Neural-network predictions for materials that may not exist (not calculations)

Crystal, Symmetry, Functional, Remark, Result
V3Rh3Ir2 intermetallic, Immm, ML-r2SCAN meta-GGA, -, plasma frequency 4.28 eV
ZrIr3 on AlGaN2(10-10), -, ML-r2SCAN with HSE06 band edges, this method failed a lab check, electron barrier 2.11 eV
"glassy Ge–As–Te–S (21 at.% Ge, 42 at.% As, 17 at.% Te and 20 at.% S)", -, an ML model of a learned potential, -, density 4.36 g/cm³
NaTaO3/K0.5Na0.5TaO3 on LSAT(001), -, an ML model of a dielectric-dependent hybrid + SOC, this method failed a lab check, hole barrier from the first layer into the second -0.16 eV
rhombohedral Cs2O(10-14)/tetragonal AgTaF6(001) heterojunction, -, ML-r2SCAN+rVV10 with HSE06 band edges, -, valence offset (film less substrate) 3.79 eV
Bi3Fe20P6 (bismuth iron phosphide), Fm-3m, ML-r2SCAN meta-GGA, without LO-TO splitting, highest zone-center phonon frequency 425 cm⁻¹
VTa2Fr3Si3S15 (001) surface, P-1, ML-r2SCAN+rVV10, -, surface energy 0.17 J/m²
Ba2SrS3 (barium strontium sulfide), P-3m1, ML-r2SCAN+rVV10, -, mean electron effective mass 0.45 electron masses